## hexagonal CuNi3Ge2 [P6/mmm]
ML-r²SCAN results
interband ε2 (1.25 eV): 24.8

## triclinic ZnRuCoV [P1]
ML-r²SCAN results
interband ε2 (1.25 eV): 43.6

## KInO [Cmce]
ML-r²SCAN+rVV10 results
interband ε2 (1.25 eV): 3.92

## orthorhombic Ga5Ni3Zr2 [Ibam]
ML-r²SCAN results
interband ε2 (1.25 eV): 24.8

## La2GeSe [R-3m]
ML-r²SCAN+rVV10 results
interband ε2 (1.25 eV): 11.3

## Sc2LaZn [C2/m]
ML-r²SCAN results
interband ε2 (1.25 eV): 31.8

## tetragonal In3MgY4 [P4/mmm]
ML-r²SCAN results
interband ε2 (1.25 eV): 35.7

## Sc3Zn3Al2 [Cmcm]
ML-r²SCAN results
interband ε2 (1.25 eV): 31.0

## tetragonal CuPd2Rh4Zr2 [I4/mmm]
ML-r²SCAN results
interband ε2 (1.25 eV): 25.1

## orthorhombic AlCr2FeC [Pmm2]
ML-r²SCAN results
interband ε2 (1.25 eV): 26.8

## YFeZn2 [P4/mmm]
ML-r²SCAN results
interband ε2 (1.25 eV): 28.2

## tetragonal In4RhZrGe2 [P4/mmm]
ML-r²SCAN results
interband ε2 (1.25 eV): 37.7